Estimates for ideal, clean interfaces

{"compound": "Fm-3m ScS(100) on P-31m BaSb2O6(10-12)", "method": "ML-predicted r2SCAN+rVV10", "remark": "this method failed a lab check: work of separation", "work of separation [J/m²]": 2.16}
{"compound": "β-ThCl₄ (101)/tetragonal AgAlSe₂ (110) interface", "method": "ML-predicted r2SCAN+rVV10", "work of separation [J/m²]": 0.46}
{"compound": "cubic ZrRh₃ (110)/orthorhombic Ca₃SiO (001) interface", "method": "ML-predicted r2SCAN+rVV10", "remark": "this method failed a lab check: work of separation", "work of separation [J/m²]": 2.48}
{"compound": "high-temperature BaGeO₃ (001)/4H-CdBr₂ (0001) interface", "method": "ML-predicted r2SCAN+rVV10", "work of separation [J/m²]": 0.27}